Learned estimates of DFT results for materials that may not exist

Rb4Na2Cu3O6 (rubidium sodium copper oxide) (No. 8) by ML-r2SCAN and HSE06 => total (electronic + ionic) dielectric constant 8
Cs2RbLi3C6 (cesium rubidium lithium carbide) (No. 2) by ML-r2SCANh => total (electronic + ionic) dielectric constant 9
BiCrGeO5 (No. 58) by ML-DFT-r2SCAN => total (electronic + ionic) dielectric constant 19
ordered Mg0.5Zn0.5Te (No. 115) by ML-DFT-r2SCAN => total (electronic + ionic) dielectric constant 9